Properties predicted by machine learning for materials that may not exist (not calculations).

monoclinic Zn4Ca6O12Se (space group Pc), at 300 K by ML-r²SCAN -> phonon frequency below which 90% of the heat is carried 204 1/cm
YTaO4 (space group Pbcn), at 300 K by ML-r²SCAN -> phonon frequency below which 90% of the heat is carried 232 1/cm